Surrogate-model predictions

compound  symmetry  case  method  result
β-Ga2O3  C2/m  Mo on Ga's site next to interstitial N  surrogate HSE06  association energy for (Mo_Ga-N_i)^{•••} from Mo_Ga^{••} + N_i^{•} (positive = bound) -0.62 eV
MgO  Fm-3m, No. 225  fluorine dopant on an oxygen site next to a vacant magnesium site  estimated HSE06  association energy for (F_O-Va_Mg)^{•} from F_O^{•} + Va_Mg^{×} (positive = bound) 0.62 eV
w-AlN  -  tungsten dopant on an aluminum site next to an interstitial nickel atom  ML-HSE06  association energy for (W_Al-Ni_i)^{••} from W_Al^{•} + Ni_i^{•} (positive = bound) 0.36 eV
ceria (CeO2)  Fm-3m, No. 225  fluorine dopant on an oxygen site next to an interstitial copper atom  ML-HSE06  association energy for EF at midgap (positive = bound) 0 eV
4H-SiC  -  arsenic dopant on a silicon site next to a tellurium dopant on a carbon site  surrogate HSE06  association energy for neutral defects (positive = bound) 0.55 eV
rutile GeO2  P42/mnm  vacancy of Ge next to interstitial Cr  ML-predicted HSE06  association energy for (Va_Ge-Cr_i)^{••} from Va_Ge^{×} + Cr_i^{••} (positive = bound) 4.1 eV
alpha-quartz SiO2  P3221  Cd on Si's site next to Sn on Si's site  ML-predicted HSE06  association energy for neutral defects (positive = bound) 0.52 eV
2H-WSe2  -  nitrogen dopant on a selenium site next to a tellurium dopant on a selenium site  ML-estimated HSE06  association energy for (N_Se-Te_Se)^{×} from N_Se^{×} + Te_Se^{×} (positive = bound) 0.11 eV